Estimated by a model fitted to DFT

According to surrogate HSE, a W substitutional on Hf complexed with a P substitutional on O (W_Hf–P_O) in hafnium dioxide (HfO2) (Pca21, no. 29) has a pair binding energy for (P_O-W_Hf) (q = +7) from P_O (q = +5) + W_Hf (q = +2) (positive = bound) of -0.89 eV. At the surrogate HSE level, a W substitutional on Hf complexed with a Be substitutional on Hf (W_Hf–Be_Hf) in hafnium zirconate (HfZrO4) (Pc, no. 7) (an ordered alloy) (remark: shallow levels aren't counted) shows a trap level E_t − E_v (-5/-6) of 5.53 eV. At the surrogate HSE level, a Na interstitial defect complexed with a Li interstitial defect (Na_i–Li_i) in 4H-carborundum shows a pair binding energy for neutral pair from neutral constituents (positive = bound) of 1.15 eV. At the surrogate HSE level, a W substitutional on Al complexed with a C substitutional on Al (W_Al–C_Al) in aluminium nitride (AlN) (remark: shallow levels aren't counted) shows a trap level E_t − E_v (-1/-2) of 4.48 eV. According to ML-estimated HSE, a Cr interstitial defect complexed with a Sr substitutional on Ga (Cr_i–Sr_Ga) in gallium(III) nitride (GaN) (remark: shallow levels aren't counted) has a trap level E_t − E_v (+2/+1) of 1.17 eV. At the estimated HSE level, a Ca substitutional on Al complexed with a Be substitutional on Al (Ca_Al–Be_Al) in α-aluminium oxide (R-3c, no. 167) shows a pair binding energy for neutral pair from neutral constituents (positive = bound) of 1.14 eV. According to ML-estimated HSE, a C interstitial defect complexed with a Be interstitial defect (C_i–Be_i) in elemental silicon (Si) has a pair binding energy for Fermi level at the valence band maximum (positive = bound) of 1.25 eV. According to ML-HSE, Be on C's site next to interstitial Be in C (Fd-3m) (remark: shallow levels aren't counted) has a trap level E_t − E_v (+1/0) of 0.62 eV.